1. Cu3AuS2 (R-3m): ML-r²SCAN + spin-orbit coupling k-linear conduction-band spin-splitting coefficient 0.0000 eV Å
2. YRh2Ga5 (Immm): ML-DFT (r2SCAN) resistivity–mean free path product along the best axis 11.6 ×10⁻¹⁶ Ω m²